Estimated by a model fitted to DFT

Pm-3n Mo3Si(110) on Cmcm SrSn(010) / ML-estimated r2SCAN+rVV10 / W$_{sep}$: 1.8 J/m²
Ba(110) on HfO2(100) (polar orthorhombic hafnia structure) / ML-estimated r2SCAN+rVV10 (remark: this method failed a lab check: a work of adhesion's change between two substrates) / W$_{sep}$: 1.3 J/m²
LaSe(100) deposited on cubic CdSe(100) / ML-estimated r2SCAN+rVV10 (remark: this method failed a lab check: work of separation) / W$_{sep}$: 1.1 J/m²
Fd-3m MgRh2O4(100) on I-42d CuInTe2(001) / ML-estimated r2SCAN+rVV10 / W$_{sep}$: 2.4 J/m²
Fm-3m NaBr(100) on Ibam SiSe2(010) / ML-estimated r2SCAN+rVV10 / W$_{sep}$: 0.2 J/m²
Tl(10$\bar{1}$0) deposited on LaMg$_3$(110) / ML-estimated r2SCAN+rVV10 / W$_{sep}$: 1.4 J/m²
HoHg(110) deposited on K$_2$MgH$_4$(001) / ML-estimated r2SCAN+rVV10 (remark: this method failed a lab check: work of separation) / W$_{sep}$: 0.6 J/m²
Ni$_2$Ge(101) deposited on SnO$_2$(110) / ML-estimated r2SCAN+rVV10 (remark: this method failed a lab check: work of separation) / W$_{sep}$: 1.5 J/m²